HfMo2O8 (hafnium molybdate) (C2/c, monoclinic), Ta atom occupying a Hf lattice site | ML-HSE06 hybrid DFT (remark: further charges may be stable) | transition level above valence band (+1/0) 3.5 eV
Ba3SiS5 (I4/mcm), interstitial S | ML-DD-RSH-CAM (remark: further charges may be stable) | transition level above valence band (+1/0) 0.7 eV
Li2PtSe2 (Cmc21), interstitial Pt | ML-DD-RSH-CAM (remark: further charges may be stable) | transition level above valence band (+1/0) 0.9 eV
LuVO4 (lutetium orthovanadate) (I4_1/a, tetragonal), Zr atom occupying a Lu lattice site | ML-r2SCAN with HSE06 band edges (remark: further charges may be stable) | transition level above valence band (+1/0) 3.3 eV
AgBiZrS4 (Imma, orthorhombic), S on the Bi site | ML-HSE06 hybrid DFT (remark: further charges may be stable) | transition level above valence band (+1/0) 0.5 eV
BiV3O9 (C2/c, monoclinic), Sn atom occupying a Bi lattice site | ML-r2SCAN with HSE06 band edges (remark: further charges may be stable) | transition level above valence band (+1/0) 2.3 eV
AlN (aluminum nitride) (P6_3mc, hexagonal), Mg atom occupying an Al lattice site | ML-r2SCAN with HSE06 band edges (remark: further charges may be stable) | transition level above valence band (+1/0) 0.2 eV
Cu2CdGeTe2Se2 (Fmm2, orthorhombic), Tb atom occupying a Cu lattice site | ML-HSE06 hybrid DFT (remark: further charges may be stable; 4f levels left out) | transition level above valence band (+1/0) 0.6 eV
Cd5OS4 (I-4m2, tetragonal), F atom occupying an O lattice site | ML-DD-RSH-CAM (remark: further charges may be stable) | transition level above valence band (+1/0) 2.3 eV
LaMg2NbAs4 (Pmn2_1, orthorhombic), As vacancy | ML-DD-RSH-CAM (remark: further charges may be stable) | transition level above valence band (+1/0) 1.3 eV
SrGe(BO3)2 (R-3, rhombohedral), Ge vacancy | ML-HSE06 hybrid DFT (remark: further charges may be stable) | transition level above valence band (+1/0) 1.6 eV
Sr2BiV3O11 (P-1), Sn on Bi's site | ML-DD-RSH-CAM (remark: further charges may be stable) | transition level above valence band (+1/0) 3.2 eV